Estimates, from a fitted model

# ML-estimated conduction-band effective mass [m₀]
Mg0.0145Cd1.4355In1.1Sn0.45O4 = 0.194
Tl3Sb0.97As0.03S3 = 0.415
Hg7Mg2Sb2Te12 = 0.117
SbBr = 0.273
Cd1.1Mn0.05In1.7Sn0.15O4 = 0.228
Zn0.91Cd0.09Se = 0.140
Ag2Ho2O10V3 = 2.27
Rb2Se2 = 0.56
Cd1.45Al1.1Pt0.1125Sn0.3375O4 = 0.345
InAs0.21Sb0.79 = 0.0160
GaTlP2 = 0.065
CsBrO = 1.42
Ir2Cd3Al6S16 = 0.77
CdIn0.8Ga1.2S4 = 0.211
CuF = 0.68
Cd1.15In1.7Sn0.141Mn0.009O4 = 0.222